| Compound | Method | Remark | E_c − E_F at the interface [eV] |
|---|---|---|---|
| film of HfSn on Si(111) | ML-r2SCAN with HSE06 band edges | this method failed a lab check | 0.3 |
| YIn3 on InGaAs2(001) | ML-r2SCAN with HSE06 band edges | this method failed a lab check | -0.4 |
| film of Ti₂AlC on N-terminated diamond(001) | ML-r2SCAN with HSE06 band edges | this method failed a lab check | 3.6 |
| film of ZrNi₂Ga on InAlAs₂(110) | ML-r2SCAN with HSE06 band edges | this method failed a lab check | 0.4 |
| film of Mo₂N on Si(111) | ML-r2SCAN with HSE06 band edges | this method failed a lab check | 0.5 |
| film of TaNi₂Ga on CdS(0001) | ML-r2SCAN with HSE06 band edges | this method failed a lab check | 0.0 |
| IrGe on β-Ga2O3(100) | ML-r2SCAN with HSE06 band edges | this method failed a lab check | 0.6 |
| film of HfW₂ on GaN(101̄0) | ML-r2SCAN with HSE06 band edges | this method failed a lab check | 0.7 |